These calculated values have been blurred a little, so none is exact.

Applied to diffusion of interstitial Fe in diamond-cubic carbon (charge state +1, unpaired electrons: 1), approximate DFT-r2SCAN gives the migration barrier (in all three dimensions) as 1.54 eV.
Note that the approximate DFT-r2SCAN segregation energy per defect for the Rh Σ19(116) GB with interstitial H (site 1) and S (site 3) plus substitutional H (expanded site) and P (compressed site) is about -0.5 eV.
The approximate DFT-HSE06 number for the binding energy (positive if they attract) (between neutral defects) of Si on Hf's site next to Ta on Hf's site in HfO2 (Pca21) is about 0.88 eV.
In approximate DFT-r2SCAN, the energy relative to the main interface site (in place of Ge, in the first atomic layer of Ge) associated with Cl as an interstitial at the interface of GaAs on Ge(110) (1.46×10¹⁴ per cm²) is about 0.06 eV.
The predicted shift of the electron barrier for the Si/amorphous Zr₀.₅₀Si₀.₅₀ interface (sample 2) with P in place of Si at site 2 of layer 2 (neighboring atoms: 1 Zr and 4 Si), using approximate r²SCAN (VASP, unrelaxed), is about -0.1 eV.
The table lists the approximate r²SCAN+rVV10 with HSE06 band edges hole barrier from the lower sheet into the upper for a PbI₂/SnS van der Waals heterostructure (remark: this method failed a lab check: barrier for holes) as about 1.67 eV.
Note that the approximate r²SCAN+rVV10 with HSE06 band edges valence offset (film less substrate) for SiO₂(001) (P4₁2₁2)/CaPtO₃(110) is -3.3 eV.
Note on diffusion of interstitial Ar in zincblende boron nitride (charge state 0): migration barrier (in all three dimensions) with approximate DFT-HSE06 is 1.4 eV.
Applied to LaPd5 on Ge(001) (remark: this method failed its lab check), approximate r²SCAN with HSE06 band edges gives the hole barrier as about -0.12 eV.
